{"compound": "Pm-3m LaPb3(110) on P-6m2 GaSe(0001)", "method": "ML-r2SCAN+rVV10", "remark": "this method failed a lab check", "W_sep [J/m2]": 0.47}
{"compound": "P63/mmc La(0001) on Fm-3m Rh(110)", "method": "ML-r2SCAN+rVV10", "remark": "this method failed a lab check", "W_sep [J/m2]": 4.36}
{"compound": "GeSb2Te4(0001) (R-3m)/BaAg5(0001) (P6/mmm) interface", "method": "ML-r2SCAN+rVV10", "remark": "this method failed a lab check", "W_sep [J/m2]": 0.97}
{"compound": "I4/mmm KrF2(112) on Fm-3m Rb2PbCl6(110)", "method": "ML-r2SCAN+rVV10", "remark": "this method failed a lab check", "W_sep [J/m2]": 0.33}
{"compound": "P63/mcm Nb5N6(10-10) on Pnma SrCaSi(001)", "method": "ML-r2SCAN+rVV10", "remark": "this method failed a lab check", "W_sep [J/m2]": 2.33}
{"compound": "Ag2ZnSiS4(010) (Pc)/CdSiAs2(101) (I-42d) interface", "method": "ML-r2SCAN+rVV10", "remark": "this method failed a lab check", "W_sep [J/m2]": 0.47}
{"compound": "TaTe4(100) (P4/mcc)/La2SiO5(010) (P2_1/c) interface, fit 4", "method": "ML-r2SCAN+rVV10", "remark": "this method failed a lab check", "W_sep [J/m2]": 0.34}
{"compound": "R-3m AgScO2(01-12) on P21/c TaON(100)", "method": "ML-r2SCAN+rVV10", "remark": "this method failed a lab check", "W_sep [J/m2]": 1.43}